Machine-learning estimates, not calculations

- Im-3m Li(100) on R-3c Al2O3(0001): surrogate r2SCAN+rVV10 (remark: this method failed a lab check: work of separation) work of separation 2.17 J/m^2
- P4/mmm PdHg(101) on Fm-3m Co(110): surrogate r2SCAN+rVV10 work of separation 2.73 J/m^2
- Fd3̄m YIr₂ (111) deposited on Pm3̄m SrTiO₃ (100): surrogate r2SCAN+rVV10 (remark: this method failed a lab check: work of separation) work of separation 2.25 J/m^2
- R3̄ BaSnF₆ (112̄0) deposited on F4̄3m CuI (110): surrogate r2SCAN+rVV10 work of separation 0.19 J/m^2
- Fd-3m LaNi2(100) on Fm-3m Ni(111): surrogate r2SCAN+rVV10 work of separation 3.48 J/m^2
- P4/mmm MnPt (110) deposited on Pnma TiSi (001): surrogate r2SCAN+rVV10 work of separation 3.32 J/m^2
- P3̄m1 Ag₂F (011̄1) deposited on I4̄2d CuInSe₂ (101): surrogate r2SCAN+rVV10 (remark: this method failed a lab check: work of separation) work of separation 1.12 J/m^2
- P6₃/mmc Ti (0001) deposited on P6̄m2 GaSe (0001): surrogate r2SCAN+rVV10 (remark: this method failed a lab check: work of separation) work of separation 1.79 J/m^2
- Pm-3m RuAl(110) on R32 Ni3Se2(01-12): surrogate r2SCAN+rVV10 work of separation 2.46 J/m^2
- Fm-3m Cu(110) on C2/m Hf2Te(100): surrogate r2SCAN+rVV10 work of separation 2.25 J/m^2
- Im3̄m W (100) deposited on P4/nmm LaSF (001): surrogate r2SCAN+rVV10 (remark: this method failed a lab check: work of separation) work of separation 2.01 J/m^2
- P6₃/mmc Ti (101̄0) deposited on P6₃/mmc Hf (0001): surrogate r2SCAN+rVV10 work of separation 4.06 J/m^2
- film of Hf (0001) on Ta₃N₅ (011): surrogate r2SCAN+rVV10 (remark: this method failed its lab check) work of separation 3.42 J/m^2
- P63/mmc PtSb(10-10) on P63/mmc Ta4AlC3(0001): surrogate r2SCAN+rVV10 work of separation 3 J/m^2
- Cmcm HfSi₂ (010) deposited on P3̄m1 PtSe₂ (0001): surrogate r2SCAN+rVV10 work of separation 1.71 J/m^2
- Imm2 Cu₂SnTe₃ (010) deposited on Fm3̄m TaN (100): surrogate r2SCAN+rVV10 work of separation 0.96 J/m^2